amorphous In63Zn21Ge16 oxide by ML-r2SCAN+rVV10 (remark: a learned potential made the glass) => formation energy -1.74 eV/atom
Ge0.8In0.2O1.9 glass by ML-r2SCAN+rVV10 (remark: a learned potential made the glass) => formation energy -1.71 eV/atom
silicon germanium lanthanum oxynitride glass (Ge/(Si+Ge+La) = 0.34, La/(Si+Ge+La) = 0.29, N/(N+O) = 0.32) by ML-r2SCAN+rVV10 (remark: a learned potential made the glass) => formation energy -2.23 eV/atom
Ge0.3As0.34Te0.36 glass by ML-r2SCAN+rVV10 (remark: a learned potential made the glass) => formation energy 0.09 eV/atom
Sn0.81Al0.18Zn0.01O1.9 glass by ML-r2SCAN+rVV10 (remark: a learned potential made the glass) => formation energy -1.96 eV/atom
glassy Ti0.53Ni0.47 by ML-r²SCAN (remark: a learned potential made the glass) => formation energy -0.26 eV/atom
Ta0.83Zr0.17O2.42 glass by ML-r2SCAN+rVV10 (remark: a learned potential made the glass) => formation energy -3.12 eV/atom
Ti0.39Co0.05B0.56 glass by ML-r²SCAN (remark: a learned potential made the glass) => formation energy -0.55 eV/atom
amorphous Zn62Ge27W8Al3 oxide by ML-r2SCAN+rVV10 (remark: a learned potential made the glass) => formation energy -1.78 eV/atom
Si0.56Y0.26Al0.18O1.78 glass by ML-r2SCAN+rVV10 (remark: a learned potential made the glass) => formation energy -3.25 eV/atom
Ta0.69Ge0.31O2.345 glass by ML-r2SCAN+rVV10 (remark: a learned potential made the glass) => formation energy -2.66 eV/atom
Zr0.27Ni0.15B0.14P0.44 glass by ML-r²SCAN (remark: a learned potential made the glass) => formation energy -0.70 eV/atom
amorphous B73Zn27 oxide by ML-r2SCAN+rVV10 (remark: a learned potential made the glass) => formation energy -2.31 eV/atom
Ge0.04Sb0.17Te0.79 glass by ML-r2SCAN+rVV10 (remark: a learned potential made the glass) => formation energy 0.06 eV/atom
amorphous Sn26Mo39Fe18Si17 by ML-r²SCAN (remark: a learned potential made the glass) => formation energy 0.19 eV/atom
amorphous Si10Sb48Se27Te15 by ML-r2SCAN+rVV10 (remark: a learned potential made the glass) => formation energy -0.06 eV/atom
Mo0.44Al0.09B0.47 glass by ML-r²SCAN (remark: a learned potential made the glass) => formation energy -0.12 eV/atom
Ge0.16As0.22Se0.42S0.2 glass by ML-r2SCAN+rVV10 (remark: a learned potential made the glass) => formation energy -0.13 eV/atom
glassy Fe0.44Co0.29Hf0.27 by ML-r²SCAN (remark: a learned potential made the glass) => formation energy -0.05 eV/atom
Ti0.6Y0.37Si0.03O1.815 glass by ML-r2SCAN+rVV10 (remark: a learned potential made the glass) => formation energy -3.55 eV/atom
Zr0.49Ba0.29Si0.13P0.09O1.755 glass by ML-r2SCAN+rVV10 (remark: a learned potential made the glass) => formation energy -3.40 eV/atom
Al0.58N0.09O0.05H0.28 glass (mass density 1.882 g cm⁻³) by ML-r2SCAN+rVV10 (remark: a learned potential made the glass) => formation energy -0.50 eV/atom
glassy Zr0.5Ni0.33P0.17 by ML-r²SCAN (remark: a learned potential made the glass) => formation energy -0.66 eV/atom
amorphous Al71Si18Hf11 oxynitride with 65% N by ML-r2SCAN+rVV10 (remark: a learned potential made the glass) => formation energy -1.96 eV/atom
Si0.42W0.4Ba0.18O2.22 glass by ML-r2SCAN+rVV10 (remark: a learned potential made the glass) => formation energy -2.69 eV/atom
tellurium tantalum oxynitride glass (Ta/(Te+Ta) = 0.36, N/(N+O) = 0.5) by ML-r2SCAN+rVV10 (remark: a learned potential made the glass) => formation energy -1.21 eV/atom
Y0.45Te0.3Zr0.25O1.775 glass by ML-r2SCAN+rVV10 (remark: a learned potential made the glass) => formation energy -2.96 eV/atom
Si0.6Li0.29P0.11O1.62 glass by ML-r2SCAN+rVV10 (remark: a learned potential made the glass) => formation energy -2.80 eV/atom
glassy Co0.79Nb0.1Si0.11 by ML-r²SCAN (remark: a learned potential made the glass) => formation energy -0.01 eV/atom
Ge0.41Se0.5S0.09 glass by ML-r2SCAN+rVV10 (remark: a learned potential made the glass) => formation energy -0.18 eV/atom
amorphous H69Al31 oxynitride with 61% N by ML-r2SCAN+rVV10 (remark: a learned potential made the glass) => formation energy -1.44 eV/atom
Ge0.24Si0.37Te0.39 glass by ML-r2SCAN+rVV10 (remark: a learned potential made the glass) => formation energy 0.11 eV/atom